compound; functional; remark; interfacial work of separation [J/m2]
Ta(110) bonded to TiSi(001); ML-r2SCAN+rVV10; this method failed a lab check; 4.01